# Properties predicted by machine learning (not calculations)

ML-r2SCAN+rVV10 predicts that Al8As7P in F-43m (at 300 K) has an isochoric heat capacity Cv of 1.6 MJ/(m³ K). ML-r²SCAN gives the (001) facet of InOH in P2_1/c, monoclinic (from the bulk band edges) an EA of 3.6 eV. ML-r²SCAN predicts that Mg6Pd2Ba in P-3m1 has a lightness (L*) of 86. ML-r²SCAN predicts that EuMnOS in P6_3mc, hexagonal (at 300 kelvin) has a heat-capacity-weighted anharmonic linewidth-to-frequency ratio in percent of 1.6.